Neural-network predictions for known or invented materials (not calculations):

Formula & Symmetry & Case & Theory & Result \\
\hline
Y-Pd-Au compound YPd3Au2 & Cmmm & - & ML-r²SCAN & dielectric loss factor ε″ at 633 nm wavelength 18 \\
BiTl2Se2 (bismuth thallium selenide) & I4/mmm & - & ML-r²SCAN & mean atomic volume 31 Å3/atom \\
MoIr15Si16 & Fm-3m & - & ML-r²SCAN & mean atomic volume 14 Å3/atom \\
MnAsS4 & P-1 & - & ML-HSE & estimated smallest direct band-gap energy Eg,dir 1.4 eV \\
Li-Ca-Ga compound LiCaGa2 & Cmcm & - & ML-r2SCAN+rVV10 & interband contribution to ε2 at 3 eV 13 \\
Zn(0001) on Ta2O5(100) (B-type pentoxide structure) & - & - & ML-r2SCAN+rVV10 & interface distance d_int 2.5 Å \\
Ni2Rh2Se5 (nickel rhodium selenide) & P6_3/mmc & - & ML-r2SCAN+rVV10 & E(lowest non-FM order) − E(FM) -39 meV per magnetic atom \\
Mg3MoO6 (magnesium molybdenum oxide) & P-1 & - & ML-r²SCAN & estimated band gap volume deformation potential -1.0 eV \\
Zn8CdHg3S12 & C2/m & - & ML-r2SCANh & estimated band gap in the presence of spin-orbit coupling 2.1 eV \\
Na3LiZr2F12 (sodium lithium zirconium fluoride) & P4_2/mnm & - & ML-r²SCAN & estimated band gap volume deformation potential -0.4 eV \\
monoclinic LiTa3O8(110)/hexagonal MoSe2(0001) stack & - & - & ML-r2SCAN+rVV10 with HSE06 band edges & conduction-band edge of LiTa3O8 above that of MoSe2 -0.3 eV \\
CaCdFeTaO6 & R3 & T = 300 K & ML-r2SCAN+U & Wigner coherence term as a percentage of total κL 11 \\